Estimated by a model fitted to DFT

tetragonal Pd4S(100)/cubic Cu(111) junction / estimated r2SCAN+rVV10 / work of separation 3.32 J/m²
P213 RhSi(110) on Pnma Ca3SiO(001) / estimated r2SCAN+rVV10 (remark: this method failed a lab check: work of separation) / work of separation 2.12 J/m²
tetragonal IrO2(101)/tetragonal CuGaTe2(110) junction / estimated r2SCAN+rVV10 (remark: this method failed a lab check: work of separation) / work of separation 1.16 J/m²
tetragonal W5Si3(110)/cubic ScNi2(111) junction / estimated r2SCAN+rVV10 / work of separation 4.59 J/m²
P3221 CaIr2P2(10-10) on I-42m Ag2BaGeS4(001) / estimated r2SCAN+rVV10 / work of separation 1.1 J/m²
Ca(111) on PtSi(011) (MnP structure) / estimated r2SCAN+rVV10 (remark: this method has passed no lab check, and failed one on pairs that react) / work of separation 2.64 J/m²
R-3m Bi(01-12) on Fm-3m Li2Te(110) / estimated r2SCAN+rVV10 (remark: this method failed a lab check: work of separation) / work of separation 0.3 J/m²
P21/c MoO2(010) on Fd-3m CoAl2O4(111) / estimated r2SCAN+rVV10 (remark: this method failed a lab check: work of separation) / work of separation 2.08 J/m²
P-6m2 TaN(10-10) on I-4 ZnIn2Se4(100) / estimated r2SCAN+rVV10 (remark: this method failed a lab check: work of separation) / work of separation 0.27 J/m²
cubic Ti3AlC(100)/orthorhombic ZrSi2(001) junction / estimated r2SCAN+rVV10 / work of separation 3.02 J/m²
Sr(111)–GeO2(101) (rutile structure) interface / estimated r2SCAN+rVV10 (remark: this method failed a lab check: a work of adhesion's change between two substrates) / work of separation 3.56 J/m²
cubic Pd3Sn(100)/cubic Fe3Si(100) junction / estimated r2SCAN+rVV10 / work of separation 4.78 J/m²